Machine-learning estimates, not calculations

When ZrGeO4 (001) (I41/a) covered by NbIr (101) (P4/mmm) is calculated with ML-estimated r2SCAN+rVV10 (remark: this method failed a lab check: work of separation), the work of separation is 2.1 J/m². When Pm-3n Nb3Pt(110) on Pm-3m TiRe(110) is calculated with ML-estimated r2SCAN+rVV10, the work of separation is 5.19 J/m². When C (110) (Fd-3m) covered by CuAu (110) (P4/mmm) is calculated with ML-estimated r2SCAN+rVV10 (remark: this method failed a lab check: work of separation), the work of separation is 2.73 J/m². We ran ML-estimated r2SCAN+rVV10 on AlN (11-20) (P63mc) covered by Rh (111) (Fm-3m) (remark: this method failed a lab check: work of separation) and found that its work of separation is 2.54 J/m². When Nb3B2 (110) (P4/mbm) covered by LaCuO3 (11-20) (R-3c) is calculated with ML-estimated r2SCAN+rVV10, the work of separation is 5.44 J/m². When AlGaN2 (010) (Pmc21) [wurtzite (10-10)] covered by ThIr5 (11-21) (P6/mmm) is calculated with ML-estimated r2SCAN+rVV10 (remark: this method failed a lab check: work of separation), the work of separation is 3.02 J/m². We ran ML-estimated r2SCAN+rVV10 on Fe (110) deposited on Si-terminated W5Si3 (110) (W5Si3 type) (remark: this method has passed no lab check, and failed one on pairs that react) and found that its work of separation is 4.36 J/m². When P42/mnm MoO2(001) on Fm-3m ThGe(100) is calculated with ML-estimated r2SCAN+rVV10, the work of separation is 1.82 J/m².